Rough figures, taken from calculations and perturbed at random.

For the migration barrier for 3D percolation for interstitial Br diffusion in yttrium oxyfluoride (R-3m, rhombohedral, q = +1), the approximate r2SCAN meta-GGA value is about 1.47 eV.
Within approximate HSE06 hybrid DFT, the migration barrier height along [0 0 1] for interstitial Hf diffusion in zirconium silicate (I4_1/amd, zircon-type, q = +2) (remark: In r2SCAN a form with the displaced host atom further from the guest, or the host further rearranged, lies up to 0.1 eV below the lowest compact form) comes to 0.98 eV.
At the approximate HSE06 hybrid DFT level, the migration barrier height along [1 0 0] for Ge migration by the interstitial mechanism in HfZrO4 (Pc, ordered ferroelectric, charge +4) is 2.89 eV.
Our approximate HSE06 hybrid DFT estimate of the migration barrier for 3D percolation for interstitial B diffusion in carbon (Fd-3m, diamond-cubic, q = -1, unpaired electrons: 2) is 4.5 eV.
System: interstitial Ga diffusion in aluminum oxide (R-3c, corundum, q = +1); functional: approximate r2SCAN meta-GGA; migration barrier for 3D percolation: 1.82 eV.
Modelling interstitial Si diffusion in aluminum oxide (C2/m, θ-phase, q = 0) with approximate r2SCAN meta-GGA, one finds that the migration barrier height along [0 1 0] is about 0.79 eV.
Method: approximate r2SCAN meta-GGA; property: migration barrier for 3D percolation; structure: interstitial Ge diffusion in carbon (Fd-3m, diamond-cubic, q = 0, unpaired electrons: 2) (remark: If the spin changes on the way, to 0 unpaired electrons, the barrier in r2SCAN could be as low as 7.22 eV, or lower if opposite spins part; If the spin changes on the way, to 0 unpaired electrons, the barrier in HSE06 could be as low as 7.20 eV, or lower if opposite spins part); value: about 7.99 eV.
Approximate HSE06 hybrid DFT migration barrier for 3D percolation for interstitial Sb diffusion in gallium arsenide (q = +1): about 1.1 eV.
In the approximate HSE06 hybrid DFT description of Mo migration by the interstitial mechanism in HfSiO4 (I41/amd, zircon-type, charge +2, unpaired electrons: 2), the migration barrier height along [0 0 1] is 1.1 eV.
Entry for interstitial He diffusion in HZO (Pc, ordered ferroelectric, q = 0): approximate HSE06 hybrid DFT barrier to migration along the (0 1 0) plane = about 1.21 eV.
Approximate r2SCAN meta-GGA barrier to migration along the (0 0 1) plane for Be-vacancy-assisted migration of Be-site Na in beryllium oxide (P6_3mc, wurtzite, q = -3) (remark: The guest and the vacancy have formal charges of one sign, so they may repel, and be kept together only by the definition): 2.11 eV.
As for interstitial P diffusion in hafnia (P2_1/c, monoclinic, q = -1), the barrier to migration along the (1 0 0) plane with approximate r2SCAN meta-GGA comes out at about 2.12 eV.
Based on approximate r2SCAN meta-GGA, the migration barrier for 3D percolation for interstitial Mg diffusion in STO (I4/mcm, tetragonal, q = +2) is estimated at about 0.48 eV.
Estimated migration barrier height along [0 1 0] for Ge migration by the interstitial mechanism in Ga2O3 (C2/m, β-phase, charge +2) (approximate r2SCAN meta-GGA): about 0.8 eV.
The entry for Au migration by the interstitial mechanism in ZrSiO4 (I41/amd, zircon-type, charge -1) records the approximate r2SCAN meta-GGA migration barrier height along [0 0 1] as 0.2 eV.
The barrier to migration along the (0 0 1) plane for interstitial Fe diffusion in silicon carbide (P6_3mc, 4H, q = 0, unpaired electrons: 2), according to approximate HSE06 hybrid DFT, is about 1.97 eV.
